Surrogate-model predictions

Within ML-estimated r2SCAN+rVV10, cubic ZrO2(110)/MnTiO3(01-12) is found to have a work of separation (WoS) of 2.11 J m-2.
P4/nmm CuMnAs(100) on Fm-3m Al(111) was studied in ML-estimated r2SCAN+rVV10, where its work of separation (WoS) equals 2.13 J m-2.
NdCd(110)/Li2Te(111) was studied in ML-estimated r2SCAN+rVV10 (remark: this method failed a lab check: work of separation), where its work of separation (WoS) equals 0.78 J m-2.
Within ML-estimated r2SCAN+rVV10, Ta3Al2C(100)/GeS(100) (remark: this method failed a lab check: work of separation) is found to have a work of separation (WoS) of 1.91 J m-2.
Fm-3m Au(111) on P63/mmc Re(0001) was studied in ML-estimated r2SCAN+rVV10, where its work of separation (WoS) equals 3.16 J m-2.
Bi2GeTe4(0001)/GaP(110) was studied in ML-estimated r2SCAN+rVV10, where its work of separation (WoS) equals 0.28 J m-2.
Within ML-estimated r2SCAN+rVV10, Y3Ge5(001)/Sn(100) is found to have a work of separation (WoS) of 1.08 J m-2.
Within ML-estimated r2SCAN+rVV10, NiAl(110) on MgGa2O4(001) (spinel structure) (remark: this method failed a lab check: a work of adhesion's change between two substrates) is found to have an interfacial cleavage energy of 0.82 J m-2.
Within ML-estimated r2SCAN+rVV10, V3Sb(110)/InBO3(10-11) (remark: this method failed a lab check: work of separation) is found to have a work of separation (WoS) of 2.84 J m-2.
Ta2N(0001)/HoHg(110) was studied in ML-estimated r2SCAN+rVV10, where its work of separation (WoS) equals 3.39 J m-2.
Ca(111)/MgGeN2(100) was studied in ML-estimated r2SCAN+rVV10 (remark: this method failed a lab check: work of separation), where its work of separation (WoS) equals 2.27 J m-2.
Within ML-estimated r2SCAN+rVV10, YAg(110)/Bi(01-12) is found to have a work of separation (WoS) of 1.74 J m-2.
Within ML-estimated r2SCAN+rVV10, ZnAl2Se4(001)/Ca3WO6(001) is found to have a work of separation (WoS) of 1.56 J m-2.
Within ML-estimated r2SCAN+rVV10, Fd-3m Ge(110) on Cmcm Sr2Ta2O7(010) is found to have a work of separation (WoS) of 0.65 J m-2.
Within ML-estimated r2SCAN+rVV10, Ti2AlC(0001)/LaPt2(111) is found to have a work of separation (WoS) of 3.31 J m-2.
Pd(110)/tetragonal ZrO2(001) was studied in ML-estimated r2SCAN+rVV10 (remark: this method failed a lab check: work of separation), where its work of separation (WoS) equals 1.31 J m-2.
Within ML-estimated r2SCAN+rVV10, Mg(0001)/Ru2B3(10-10) is found to have a work of separation (WoS) of 2.92 J m-2.
Ir(100)/LaOCl(001) was studied in ML-estimated r2SCAN+rVV10 (remark: this method failed a lab check: work of separation), where its work of separation (WoS) equals 0.68 J m-2.
Within ML-estimated r2SCAN+rVV10, LiC(101)/SnO2(100) is found to have a work of separation (WoS) of 0.87 J m-2.
Ru(0001)/WS2(0001) was studied in ML-estimated r2SCAN+rVV10 (remark: this method failed a lab check: work of separation), where its work of separation (WoS) equals 1.47 J m-2.
ZrSi(010)/Li2CeP2(0001) was studied in ML-estimated r2SCAN+rVV10 (remark: this method failed a lab check: work of separation), where its work of separation (WoS) equals 0.69 J m-2.
Fm-3m NiSi2(110) on Fd-3m La2Zr2O7(110) was studied in ML-estimated r2SCAN+rVV10 (remark: this method failed a lab check: work of separation), where its work of separation (WoS) equals 0.92 J m-2.
P63/mcm Zr5Si3(0001) on I4/mmm MoSi2(110) was studied in ML-estimated r2SCAN+rVV10, where its work of separation (WoS) equals 3.62 J m-2.
Within ML-estimated r2SCAN+rVV10, RuO2(100)/TlSbTe2(0001) (remark: this method failed a lab check: work of separation) is found to have a work of separation (WoS) of 0.66 J m-2.